# Predictions of a model fitted to DFT for real and hypothetical materials

We ran ML-DFT-r2SCAN on BeCa2MgO4 (102) (I-42m, #121) and found that its ionization potential is 4.39 eV.

When the (011) surface of LiSrYS3 (Pnma) is calculated with ML-DFT-r2SCAN, the ionization potential is 5.48 eV.

When the (100) surface of LiInSi2O6 (C2/c) is calculated with ML-r2SCAN+rVV10, the ionization potential is 7.09 eV.

We ran ML-DFT-r2SCAN on Tl4O4C (10-1) (P21, #4) and found that its ionization potential is 4.87 eV.

We ran ML-r2SCAN+rVV10 on V2Be2O7 (011) (P-1, #2) and found that its ionization potential is 8.15 eV.

We ran ML-DFT-r2SCAN on scandium pyrogermanate (118) (I-4m2, #119) and found that its ionization potential is 7.21 eV.

We ran ML-DFT-r2SCAN on Cu3SbBO3 (11-28) (P63/mmc, #194) and found that its ionization potential is 4.93 eV.

We ran ML-r2SCAN+U on ZnLi2F4 (110) (P4122, #91) and found that its ionization potential is 7.80 eV.